Task: estimate the ML-r2SCAN+rVV10 with HSE06 band edges result for orthorhombic NiGe (001) deposited on trigonal Mg₄Ta₂O₉ (0001) (remark: this method failed a lab check).
Answer: n-SBH 2.16 eV

Task: estimate the ML-r2SCAN+rVV10 with HSE06 band edges result for tetragonal FePd (101) deposited on C-type Dy₂O₃ (110) (remark: this method failed a lab check; 4f levels left out).
Answer: n-SBH 1.91 eV

Task: estimate the ML-r2SCAN+rVV10 with HSE06 band edges result for hexagonal MoN (101̄1) deposited on cubic Ge (111) (remark: this method failed a lab check).
Answer: n-SBH 0.59 eV

Q: What does ML-r2SCAN+rVV10 with HSE06 band edges give for P6/mmm LaGa2(10-12) on Pnma TcP3(100) (remark: this method failed a lab check)?
A: The n-SBH is 0.23 eV.